Rough figures, taken from calculations and perturbed at random.

For reference, the approximate r2SCAN (VASP, relaxed) segregation energy ΔE_seg vs. bulk for S_Ge at the a-Ti₀.₅₀(Si,Ge)0.50/Si₀.₅Ge₀.₅ contact (plane 3, site 6, 1 Ge + 3 Si neighbours, wide sample 7) is about -0.92 eV.
The value we adopt for the approximate r2SCAN (VASP, relaxed, k points: 4, spin orbit: False) segregation energy ΔE_seg vs. bulk of the In-on-Si defect in atomic layer 5 (site 1, next to 4 Si atoms) of the Si/amorphous Mo₀.₃₃Si₀.₆₇ junction, sample 4 is about -0.14 eV.
If approximate r2SCAN (VASP, unrelaxed, k points: 2) is used for S for Si in plane 1 (site 3, with 6 Ti and 2 Si as neighbours) at a contact of amorphous Ti0.50Si0.50 on Si, sample 11, the resulting segregation energy ΔE_seg vs. bulk is -1.77 eV.
Within approximate HSE06 (VASP, unrelaxed, k points: 2), the segregation energy ΔE_seg vs. bulk for the As-doped a-Ti₀.₅₀Si₀.₅₀/Si contact (sample 4, dopant on Si site 1 in the film, coordination 1 Ti + 3 Si) comes to -0.9 eV.
With exchange and correlation described by approximate r2SCAN (Ansatz, on VASP's structure), the segregation energy ΔE_seg vs. bulk for As for Ge in plane 4 (site 6, with 2 Ge and 2 Si as neighbours) at a contact of amorphous Ti0.50(Si,Ge)0.50 on Si0.5Ge0.5, wide sample 6 is -0.82 eV.
The approximate HSE06 + spin-orbit coupling number for the segregation energy ΔE_seg vs. bulk of Al for Ge in plane 1 (site 2, with 3 Ti, 2 Ge and 1 Si as neighbours) at a contact of amorphous Ti0.50(Si,Ge)0.50 on Si0.5Ge0.5, sample 10 is about -0.57 eV.
